Estimates for ideal, clean interfaces

surrogate r²SCAN+rVV10 gives I41/amd YPO4(100) with a P-3m1 HfTe2(0001) overlayer (remark: this method failed a lab check: work of separation) an ideal work of separation of 0.31 J/m². surrogate r²SCAN+rVV10 predicts that R-3m RbErS2(10-14) with an I4/mmm NbPd3(112) overlayer (remark: this method failed a lab check: work of separation) has an ideal work of separation of 1.24 J/m². surrogate r²SCAN+rVV10 predicts that P-31c Ti6O(10-10) with a P63/mmc Ti3SiC2(0001) overlayer has an ideal work of separation of 4.57 J/m². surrogate r²SCAN+rVV10 predicts that P-3m1 SnS2(0001) with a Fm-3m Al(110) overlayer (remark: this method failed a lab check: work of separation) has an ideal work of separation of 1.45 J/m². surrogate r²SCAN+rVV10 predicts that Fm-3m RbCl(100) with a Pnma Sr2Sn(100) overlayer has an ideal work of separation of 0.33 J/m². surrogate r²SCAN+rVV10 predicts that Fm-3m YSb(100) with a Cmcm NbB(001) overlayer has an ideal work of separation of 2.42 J/m². surrogate r²SCAN+rVV10 predicts that P63/mmc Zr3Al3C5(0001) with a Fm-3m TiN(100) overlayer has an ideal work of separation of 1.83 J/m². surrogate r²SCAN+rVV10 predicts that Pa-3 RuTe2(100) with a R32 Ni3Se2(10-11) overlayer (remark: this method failed a lab check: work of separation) has an ideal work of separation of 0.7 J/m². surrogate r²SCAN+rVV10 predicts that Pm-3m Po(100) with a Fm-3m LaTe(100) overlayer has an ideal work of separation of 1.51 J/m². surrogate r²SCAN+rVV10 gives P21/m TaSe3(10-1) on P21/m Ir4Si5(001) an ideal work of separation of 0.76 J/m². surrogate r²SCAN+rVV10 gives R-3c Ga2O3(01-12) on P63/mmc WS2(0001) an ideal work of separation of 0.44 J/m². surrogate r²SCAN+rVV10 predicts that a Pt(111) coating on CaO(001) (rock salt structure) (remark: this method failed a lab check: a work of adhesion's change between two substrates) has an ideal work of separation of 1.18 J/m². surrogate r²SCAN+rVV10 predicts that Fm-3m Rb2O(111) with a P212121 BaSiO3(001) overlayer has an ideal work of separation of 0.39 J/m². surrogate r²SCAN+rVV10 predicts that P43212 Cu2S(102) with a P-3m1 ZrSe2(0001) overlayer has an ideal work of separation of 0.58 J/m². surrogate r²SCAN+rVV10 gives P4/mbm RbAlF4(001) with a Fm-3m YN(100) overlayer an ideal work of separation of 0.24 J/m². surrogate r²SCAN+rVV10 predicts that Pmc21 InGaN2(100) [wurtzite (11-20)] with a Pm-3m Pd3Sn(100) overlayer (remark: this method failed a lab check: work of separation) has an ideal work of separation of 2.23 J/m².